* CaO4Ra3 in Cmmm: ML-DFT (r2SCAN) elastic constant (C11) 125 GPa
* Li7NbO6 in R3: ML-DFT (r2SCAN) elastic constant (C11) 199 GPa
* Cr2O8PdW in P-3: ML-DFT (r2SCAN) elastic constant (C11) 164 GPa
* Ba2MgRu in Cmcm: ML-DFT (r2SCAN) elastic constant (C11) 42 GPa
* AsSi64 in P-43m: ML-DFT (r2SCAN) elastic constant (C11) 154 GPa
* Mg2Pd4YZn in R-3m: ML-DFT (r2SCAN) elastic constant (C11) 152 GPa
* LiNbO3 (lithium niobate) in P4mm: ML-DFT (r2SCAN) elastic constant (C11) 275 GPa
* La6NOZn2 in Aea2: ML-r2SCAN+rVV10 elastic constant (C11) 99 GPa
* La3Mn4NO15 in P312: ML-r2SCAN+U+rVV10 elastic constant (C11) 186 GPa
* PbSn3S4 in Pm: ML-r2SCAN+rVV10 elastic constant (C11) 62 GPa
* Ba3BiCu2O8 in P3: ML-r2SCAN+U elastic constant (C11) 146 GPa
* AgInMn4Sn8 in P2/m: ML-r2SCAN+rVV10 elastic constant (C11) 102 GPa